At the ML-DFT (r2SCAN) level, a cubic strontium yttrium oxide(111) slab (Fd-3m) shows a height of occupied surface states above the valence-band maximum (VBM) of 0.40 eV.
At the ML-DFT (r2SCAN) level, a monoclinic Li1 Na1 Nb2 O12 Si3(010) slab (C2/c) shows a height of occupied surface states above the valence-band maximum (VBM) of 0.28 eV.
According to ML-DFT (r2SCAN), a tetragonal barium fluoride chloride(001) slab (P4/nmm) has a height of occupied surface states above the valence-band maximum (VBM) of 0.21 eV.
At the ML-DFT (r2SCAN) level, an orthorhombic O5 Ra2 Sb1 Sc1(110) slab (Ima2) shows a height of occupied surface states above the valence-band maximum (VBM) of 0.23 eV.
At the ML-DFT (r2SCAN) level, a monoclinic lanthanum orthoantimonate(011) slab (P2_1/c) shows a height of occupied surface states above the valence-band maximum (VBM) of 0.31 eV.
At the ML-DFT (r2SCAN) level, the (0001) surface of SrTiF6 (R-3) shows a height of occupied surface states above the valence-band maximum (VBM) of 0.34 eV.
According to ML-r²SCAN+rVV10, a tetragonal Ba2 Ge2 Mn1 O1 S6(100) slab (P-42_1m) has a height of occupied surface states above the valence-band maximum (VBM) of 0.48 eV.
According to ML-r²SCAN+rVV10, an orthorhombic Al1 Lu3 S6(010) slab (Cmc2_1) has a height of occupied surface states above the valence-band maximum (VBM) of 1.2 eV.
According to ML-DFT (r2SCAN), a tetragonal calcium peroxide(100) slab (I4/mmm) has a height of occupied surface states above the valence-band maximum (VBM) of 0.23 eV.
According to ML-DFT (r2SCAN), an orthorhombic Ba2 F7 In1(010) slab (Pna2_1) has a height of occupied surface states above the valence-band maximum (VBM) of 0.44 eV.
According to ML-DFT (r2SCAN), a tetragonal Ni2 O4 Sn1(001) slab (P4_122) has a height of occupied surface states above the valence-band maximum (VBM) of 0.34 eV.
At the ML-r²SCAN+U level, a rhombohedral Fe1 O3 Sc1(10-11) slab (R-3c) shows a height of occupied surface states above the valence-band maximum (VBM) of 0.35 eV.
At the ML-DFT (r2SCAN) level, a monoclinic Ho1 Na1 O8 W2(22-1) slab (C2/c) shows a height of occupied surface states above the valence-band maximum (VBM) of 0.30 eV.
At the ML-r²SCAN+U level, a triclinic Cu7 Mo1 O28 Sr16(001) slab (P1) shows a height of occupied surface states above the valence-band maximum (VBM) of 0.21 eV.
According to ML-DFT (r2SCAN), a trigonal Ca10 Ge1 O24 P6(01-11) slab (P-3) has a height of occupied surface states above the valence-band maximum (VBM) of 0.30 eV.
At the ML-DFT (r2SCAN) level, the (110) surface of CaSnSiO5 (C2/c) shows a height of occupied surface states above the valence-band maximum (VBM) of 1.3 eV.